Crystal; Symmetry; Functional; Tensile modulus [GPa]
C12H12F2ZnN2; R3; ML-r²SCAN+rVV10; 12
Na5Y10Fe2Ru4; C2/c; ML-r2SCAN meta-GGA; 40
Ag2As2O3Pt2S3; P212121; ML-r2SCAN meta-GGA; 27
Rh6SnV; Pmc21; ML-r2SCAN meta-GGA; 279
Ba3In4Rh4; I-43m; ML-r2SCAN meta-GGA; 72
Cu3Ge2Si4; C2/c; ML-r2SCAN meta-GGA; 131
Bi2Cu2LaO10SmTi; P21; ML-r²SCAN+U; 154
Cu3GeLa15S3Zr9; P3m1; ML-r2SCAN meta-GGA; 67
In5LiRh6; Immm; ML-r2SCAN meta-GGA; 201
Cr3CsSb5; P6/mmm; ML-r²SCAN+rVV10; 39
P4Rb5TaTl2; Pnma; ML-r²SCAN+rVV10; 22
CsEuS2; C2/m; ML-r²SCAN+rVV10; 48
HfRuTi; P-62m; ML-r2SCAN meta-GGA; 151
Mn3GeN; I4/mcm; ML-r2SCAN meta-GGA; 149
Ag3Ba4Li12Pt9Th2; C2; ML-r2SCAN meta-GGA; 59
AlCeCuFe6Si6; Immm; ML-r2SCAN meta-GGA; 254
BiIn3STe5; Pca21; ML-r²SCAN+rVV10; 30
PbSe4Sn3; Pm; ML-r²SCAN+rVV10; 48
As12Cs6In11K3Sb2; P1; ML-r²SCAN+rVV10; 41
AsOTi2; R3m; ML-r2SCAN meta-GGA; 191
GdHg2La2O10Ti2; P2; ML-r²SCAN+U; 122
LaIr2PtSb; P4/nmm; ML-r2SCAN meta-GGA; 155
SrYb2O4; Fd-3m; ML-r²SCAN+rVV10; 112
Au2Ni3Pt2Te5Zr3; Cm; ML-r²SCAN+D4; 91